| crystal | space group | theory | predicted band gap [eV] |
|---|---|---|---|
| Al2MoO6 | I41/amd | ML-DFT (r2SCAN) | 2.10 |
| SnPa<sub>2</sub>CoO<sub>8</sub> | Cmmm, No. 65 | ML-r²SCAN+U | 2.79 |
| NaRbCs<sub>4</sub>As<sub>2</sub> | P-6m2, No. 187 | ML-r²SCAN+rVV10 | 0.24 |
| Y<sub>3</sub>Sb<sub>2</sub>S | P4<sub>2</sub>/nmc, No. 137 | ML-r²SCAN+rVV10 | 0.00 |